Surrogate-model predictions

Crystal; Space group; Case; Functional; Remark; Result
monoclinic O2Zr; -; Cl_O–Mn_Zr; ML-estimated DFT-HSE06; shallow levels aren't counted; (2+/+) level's depth below the conduction band minimum 4.42 eV
monoclinic HfO2; P2_1/c; Na_Hf–Sr_Hf; ML-DFT-HSE06; -; pair binding energy (isolated defects minus complex) for Fermi level at the host's own trapped hole's level 0.13 eV
HfZrO4; Pc; Bi migration by the interstitial mechanism, ordered ferroelectric, charge +1; ML-estimated DFT-r2SCAN; -; migration barrier 1.27 eV
4H-SiC; P63mc; S on C's site next to S on Si's site; ML-estimated DFT-HSE06; -; pair binding energy (isolated defects minus complex) for S_C^{+} + S_Si^{0} -> (S_C–S_Si)^{+} 1.68 eV